Values estimated by a neural network for real and hypothetical materials

Calculations on Cs2IrBr2F4 (space group I4/mmm) with ML-r²SCAN+rVV10 yield a modulus of rigidity of 8 GPa. With ML-r²SCAN+U, we obtain for triclinic TiMn₁₀GeO₂₄ (space group #2) a modulus of rigidity of 98 GPa. Calculations on triclinic MnHg₁₁Co₅RuO₁₈ (space group #1) with ML-r2SCAN yield a modulus of rigidity of 15 GPa. Calculations on tetragonal intermetallic Sr₂LaAg₂ (space group #127) with ML-r2SCAN yield a modulus of rigidity of 14 GPa.